# Surrogate-model predictions

trigonal ZrS₂(0001)/rhombohedral ZnGeO₃(0001); ML-r2SCAN+rVV10 (remark: this method failed a lab check); separation work: 0.44 J m-2
rhombohedral Bi(0001)/cubic Y₃Al₅O₁₂(100); ML-r2SCAN+rVV10 (remark: this method failed a lab check); separation work: 0.54 J m-2
tetragonal CoPt(001)/rhombohedral NiS(11-20), lattice match 3; ML-r2SCAN+rVV10 (remark: this method failed a lab check); separation work: 3.04 J m-2
rhombohedral AlF₃(0001)/hexagonal BaAg₅(0001); ML-r2SCAN+rVV10 (remark: this method failed a lab check); separation work: 1.15 J m-2